Machine-learning estimates, not calculations

## 2H-MoS2 in P63/mmc, Li interstitial as a nearest neighbour of an interstitial F atom
ML-predicted HSE06 results
binding energy for E_F pinned at the valence band's top: 0.6 eV

## zinc-blende AlAs, Ag_Al-Lu_Al pair
ML-HSE06 results
binding energy for Ag_Al(+1) + Lu_Al(0) → Ag_Al–Lu_Al(+1): 0.05 eV

## o-HfO2 in Pca21, W_Hf substitution beside P in place of one O atom
ML-predicted HSE06 results
remark: shallow levels aren't counted
ε(+3/+1) referenced to the valence band edge: 2.02 eV

## β-Si3N4, interstitial Fe next to interstitial Mn
estimated HSE06 results
remark: shallow levels aren't counted
+2/+1 level, VBM-referenced: 2.12 eV

## A-type La2O3, Cr_i defect as a nearest neighbour of the H interstitial
estimated HSE06 results
fixed-charge binding energy (q = 0): 0.57 eV

## α-quartz GeO2 in P3121, Na on Ge's site next to interstitial F
estimated HSE06 results
remark: shallow levels aren't counted
0/-1 level, VBM-referenced: 2.01 eV

## rhombohedral perovskite LaAlO3, substitutional Sr on the La site directly beside As substituting for O
estimated HSE06 results
binding energy for all-neutral constituents: 2.28 eV

## 4H-SiC, complex of an extra Na atom between lattice sites and a single Te atom replacing Si at nearest-neighbour separation
ML-predicted HSE06 results
remark: shallow levels aren't counted
thermodynamic charge transition level (+2/+1) from the valence band: 1.65 eV

## low quartz (SiO2), complex of an empty Si lattice site and the C interstitial at nearest-neighbour separation
ML-predicted HSE06 results
energy released by the reaction v_Si(-2) + C_i(0) → v_Si–C_i(-2): 5.58 eV

## cubic BN, first-neighbour pair formed by Ge occupying one B site and an extra H atom between lattice sites
ML-estimated HSE06 results
pair binding energy (Ge_B(+1) + H_i(-1) → Ge_B–H_i(0)): 1.75 eV

## Ge in Fd-3m, +4 state of the Hf interstitial, diamond-cubic
estimated HSE06 results
rate-limiting migration barrier: 1.64 eV

## cuprite Cu2O, Ca occupying one Cu site next to one Mn atom in an interstitial position
surrogate HSE06 results
remark: shallow levels aren't counted
transition level above valence band (+2/+1): 0.58 eV

## bulk 2H-WSe2, Ni at an interstitial site as a nearest neighbour of Cl on the Se sublattice
surrogate HSE06 results
binding energy (positive if they attract) (between neutral defects): 0.14 eV

## zinc-blende GaP, one Si atom in place of a host Ga atom with the C-on-P substitution as its nearest neighbour
ML-estimated HSE06 results
reaction energy gain for C_P(-1) + Si_Ga(+1) → C_P–Si_Ga(0): 0.61 eV

## wurtzite GaN in P63mc, K_Ga-Mn_Ga complex
estimated HSE06 results
remark: shallow levels aren't counted
(0/-1) level measured from the valence band maximum: 1.29 eV

## zinc-blende InP, nearest-neighbor pair of a Be interstitial and substitutional Se on the P sublattice
ML-HSE06 results
pair binding energy for a Fermi level at the conduction band's bottom: 0.19 eV

## zircon, ZrSiO4, F replacing an O atom next to interstitial Cr
ML-predicted HSE06 results
remark: shallow levels aren't counted
+3/+2 level relative to the VBM: 2.66 eV

## α-Al2O3 in R-3c, Cl_O-Re_Al pair
ML-estimated HSE06 results
remark: shallow levels aren't counted
transition level above valence band (+5/+4): 0.38 eV

## zinc-blende SiGe in F-43m, Bi at a site normally held by Si with the Si monovacancy as its nearest neighbour, an ordered alloy
ML-predicted HSE06 results
remark: shallow levels aren't counted
transition level above valence band (+1/0): 0.16 eV

## diamond, Cr on the C site next to substitutional Si on the C sublattice
estimated HSE06 results
remark: shallow levels aren't counted
thermodynamic charge transition level (0/-1) from the valence band: 4.54 eV

## orthorhombic Si2N2O, vacancy of Si next to interstitial Mn
estimated HSE06 results
remark: shallow levels aren't counted
transition level above valence band (-3/-4): 6.54 eV

## ceria (CeO2) in Fm-3m, H atom at an interstitial site beside Zr replacing a Ce atom
surrogate HSE06 results
remark: shallow levels aren't counted
transition level below conduction band (+1/0): 0.13 eV

## HfZrO4 in Pc, complex of Cu substituting for Zr and Mn substituting for Zr at nearest-neighbour separation, an ordered alloy
estimated HSE06 results
remark: shallow levels aren't counted
-5/-6 ionization level above the VBM: 5.04 eV

## BAs in F-43m, interstitial Hf in the 0 charge state, zinc-blende
ML-HSE06 results
energy barrier for diffusion (excluding formation): 2.68 eV